# Estimates from a network trained on simulations for known or invented materials

[an ML model of a learned potential] a-SrO–SiO2–Al2O3–Sc2O3 (47.5 mol% SrO, 42 mol% SiO2, 7.7 mol% Al2O3, 2.8 mol% Sc2O3): mass density ρm = 3.50 g/cm^3